Estimated by a model fitted to DFT

| compound | case | method | remark | result |
|---|---|---|---|---|
| crystalline InGaZnO4, with Ga and Zn ordered in rows | P_In-V_O pair | ML-HSE06 | shallow levels aren't counted | transition level below conduction band (+2/0) 0.17 eV |
| 4H-SiC | B at a Si site paired with Sn on the Si site | surrogate HSE06 | - | Fermi-level-dependent binding energy at the conduction band's bottom 0.14 eV |